ML-r2SCAN+rVV10 with HSE06 band edges predicts that monolayer ZrNCl on In(101) (remark: this method failed a lab check) has an n-type Schottky barrier height of 0.16 eV.